Machine-learning estimates, not calculations

surrogate r2SCAN+rVV10 gives SiC2N4(111) with a zirconium diboride (10-11) overlayer (remark: this method failed a lab check: work of separation) a work of separation of 1.85 J m-2.

surrogate r2SCAN+rVV10 predicts that BiCuS2(001) with an YCuS2(100) overlayer has a work of separation of 0.85 J m-2.

surrogate r2SCAN+rVV10 gives copper cadmium tin sulfide (001) with a zirconium diboride (11-20) overlayer (remark: this method failed a lab check: work of separation) a work of separation of 2.13 J m-2.

surrogate r2SCAN+rVV10 predicts that P-1 Fe3Al2Si3(001) on Pnma SnSe(100) has a work of separation of 1.59 J m-2.

surrogate r2SCAN+rVV10 gives copper indium sulfide (110) with a copper germanium selenide (010) overlayer a work of separation of 1.19 J m-2.

surrogate r2SCAN+rVV10 predicts that gallium antimonide (110) with an aluminum(100) overlayer (remark: this method failed a lab check: work of separation) has a work of separation of 0.95 J m-2.

surrogate r2SCAN+rVV10 gives P42/mnm MoO2(100) on Fm-3m TbAs(100) a work of separation of 1.09 J m-2.

surrogate r2SCAN+rVV10 gives Fm-3m Pb(111) on C2/m TiO(20-1) a work of separation of 1.38 J m-2.

surrogate r2SCAN+rVV10 predicts that C2/m Hf2Te(001) on Fm-3m LaN(100) (remark: this method failed a lab check: work of separation) has a work of separation of 1.51 J m-2.

surrogate r2SCAN+rVV10 gives t-ZrO2(100) with a chromium dioxide (101) overlayer (remark: this method failed a lab check: work of separation) a work of separation of 1.87 J m-2.

surrogate r2SCAN+rVV10 gives V3S(100) with a molybdenum phosphide (10-10) overlayer a work of separation of 3.6 J m-2.

surrogate r2SCAN+rVV10 gives barium bismuthate (010) with a V3Sb(110) overlayer (remark: this method failed a lab check: work of separation) a work of separation of 4.33 J m-2.

surrogate r2SCAN+rVV10 predicts that Li(110) on InTaO4(010) (wolframite structure) (remark: this method failed a lab check: a work of adhesion's change between two substrates) has a work of separation of 2.47 J m-2.

surrogate r2SCAN+rVV10 predicts that LuPd(100) with a copper dialuminide (101) overlayer has a work of separation of 3.1 J m-2.

surrogate r2SCAN+rVV10 predicts that yttrium pyrogermanate (001) with a Ta3Al2C(100) overlayer (remark: this method failed a lab check: work of separation) has a work of separation of 2.37 J m-2.

surrogate r2SCAN+rVV10 gives magnesium silicide (111) with a beryllium telluride (111)A overlayer a work of separation of 0.94 J m-2.

surrogate r2SCAN+rVV10 predicts that tetragonal germanium dioxide (100) with a barium hydride chloride (001) overlayer has a work of separation of 0.56 J m-2.

surrogate r2SCAN+rVV10 gives GeAsSe(001) with a Cu3Al(001) overlayer (remark: this method failed a lab check: work of separation) a work of separation of 0.68 J m-2.

surrogate r2SCAN+rVV10 predicts that molybdenum diselenide (0001) with a Cu3Sn(001) overlayer (remark: this method failed a lab check: work of separation) has a work of separation of 0.43 J m-2.

surrogate r2SCAN+rVV10 predicts that RbDyO2(10-14) with a pentamolybdenum trisilicide (110) overlayer (remark: this method failed a lab check: work of separation) has a work of separation of 1.44 J m-2.

surrogate r2SCAN+rVV10 predicts that TlAgTe(100) with a Ca2ZnN2(001) overlayer has a work of separation of 0.52 J m-2.

surrogate r2SCAN+rVV10 gives ruthenium aluminide (110) on top of fluorite-type lead fluoride (110) (remark: this method failed a lab check: a work of adhesion's change between two substrates) a work of separation of 0.84 J m-2.

surrogate r2SCAN+rVV10 gives MgAu(100) with an Y3Ge4(001) overlayer a work of separation of 2.03 J m-2.

surrogate r2SCAN+rVV10 predicts that V3Sb(100) with a tantalum diarsenide (20-1) overlayer has a work of separation of 3.1 J m-2.

surrogate r2SCAN+rVV10 gives Mo3B2(100) with a hexagonal yttrium disilicide (10-10) overlayer a work of separation of 4.09 J m-2.

surrogate r2SCAN+rVV10 gives I41/amd BaCu2O2(100) on I41/amd YPO4(110) a work of separation of 0.85 J m-2.

surrogate r2SCAN+rVV10 gives Fm-3m Ag(110) on I4/mmm Gd2BiO2(103) a work of separation of 1.19 J m-2.

surrogate r2SCAN+rVV10 gives iron monoboride (210) with an iron(II,III) oxide (100) overlayer a work of separation of 1.91 J m-2.

surrogate r2SCAN+rVV10 predicts that barium metaplumbate (110) with an aluminum nitride (10-10) overlayer has a work of separation of 2.13 J m-2.

surrogate r2SCAN+rVV10 gives Ag2BaGeS4(001) with a platinum(II) sulfide (101) overlayer a work of separation of 0.94 J m-2.

surrogate r2SCAN+rVV10 predicts that terbium monotelluride (100) with a tetragonal yttrium disilicide (001) overlayer has a work of separation of 1.03 J m-2.

surrogate r2SCAN+rVV10 gives tungsten disilicide (001) with a LuPd(100) overlayer a work of separation of 3.38 J m-2.